Crystal, Symmetry, Theory, Result
Pb₆Bi₅Ba₄K₅F₄₀, P6₃/mmc, ML-r2SCAN+rVV10, hole mass 6.8 m0
BaYAlS4, P21/m, ML-r2SCAN+rVV10, hole mass 0.80 m0
C₁₂H₁₂Cl₄O₂S, P-1, ML-r2SCAN+rVV10, hole mass 9.9 m0
NpCa₃Rb₂O₆, C2/m, ML-r2SCAN, hole mass 43 m0
GaCs₃S₃, C2/m, ML-r2SCAN+rVV10, hole mass 6.6 m0
TaCa3Se4, R-3m, ML-r2SCAN+rVV10, hole mass 1.53 m0
IrBiCl₆, P2₁/m, ML-r2SCAN+rVV10, hole mass 3.3 m0
Rb4SnRu2BrCl13, P21/c, ML-r2SCAN+rVV10, hole mass 11.1 m0
V4PIrCl9O6, Cmcm, ML-r2SCAN+U, hole mass 10.3 m0
Cs₂As₂O₅, P1, ML-r2SCAN, hole mass 7.4 m0
Ni₃Ti₃Sb₄, I-43d, ML-r2SCAN, hole mass 2.09 m0
Sr2GaAsTe5, Cmc21, ML-r2SCAN, hole mass 0.57 m0
GeS₂Cl₆, P-1, ML-r2SCAN+rVV10, hole mass 5.3 m0
RuMnF₆, R-3, ML-r2SCAN, hole mass 9.0 m0
L21 ZrFe₂Si, -, ML-r2SCAN, hole mass 0.58 m0
InAsO₄ (indium arsenate), Pbcn, "ML-r2SCAN+rVV10, averaged at 300 K", mean hole effective mass m_h* 3.7 m0
KFr2Ag3Sb2, R-3m, ML-r2SCAN+rVV10, hole mass 0.68 m0
TiMg₆O₈, Fm-3m, ML-r2SCAN+U, hole mass 2.98 m0
Al₃NdCaO₇, R3c, ML-r2SCAN, hole mass 3.8 m0
In₂LaNaCl₆, R3, ML-r2SCAN+rVV10, hole mass 4.5 m0
YLu3Se4Br3F, C2, ML-r2SCAN, hole mass 0.92 m0
ThCs₄Te₂O₆, Cm, ML-r2SCAN+rVV10, hole mass 1.72 m0
Eu₂O₃ (europium(III) oxide), Pmmm, ML-r2SCAN, hole mass 3.01 m0
H6Au3SeS2N3, P21/c, ML-r2SCAN+rVV10, hole mass 0.98 m0
perovskite USrO₃, -, ML-r2SCAN, hole mass 5.9 m0
AlFeLi₂O₄, Pc, ML-r2SCAN+U, hole mass 8.1 m0
Co₂Al₃CrP₆O₂₄, P2₁/c, ML-r2SCAN+U, hole mass 12.0 m0
Ba2AuScO6, Fm-3m, ML-r2SCAN, hole mass 2.85 m0
Ge₆H₄BO₂Cl, Pbam, ML-r2SCAN+rVV10, hole mass 0.94 m0
TiVO4(OH), Pnma, ML-r2SCAN+U, hole mass 3.7 m0
Lu₂Pb₂O₅, P-4m2, ML-r2SCAN, hole mass 1.55 m0
TiCs₂Te₃O₁₂, R-3m, ML-r2SCAN, hole mass 2.87 m0